# Output of a DFT surrogate for possibly hypothetical materials (not first-principles results)

an ML model of the study of adsorption in HSE06+D4 (starting from r2SCAN's structures) run on tetragonal ScVZnGa5 (space group I4/mmm, No. 139), (118) slab finished: adsorption energy of H by HSE06+D4 = -0.50 eV
ML-r2SCAN, from the Fermi surface run on tetragonal Pt6InSn (space group P4/mmm, No. 123) finished: mean plasma frequency = 3.06 eV
ML-r2SCAN+rVV10 run on amorphous Hf61Ta30Cu9 oxynitride with 50% N (remark: a learned potential made the glass) finished: density = 9.67 g/cm³
ML-HSE06 hybrid DFT run on rhombohedral InSb3S6 (space group R3m, No. 160), substitutional F impurity at the S site (F_S) (remark: further charges may be stable) finished: transition level above valence band (+1/0) = 1.23 eV
ML-r2SCAN meta-GGA run on SrNb2O6 (space group C2/c), (100) surface finished: ionization energy = 6.18 eV
an ML model of a learned potential run on Te-Sb-Se glass (15 at.% Sb and 8 at.% Se, balance Te) finished: density = 5.92 g/cm³
ML-r2SCAN meta-GGA run on rhombohedral Ca3MgH6 (space group R-3m, No. 166) finished: shear modulus = 29.7 GPa
ML-r2SCAN meta-GGA run on Br solute in hcp Co at 900 K finished: free energy of segregation to grain boundaries = -1.08 eV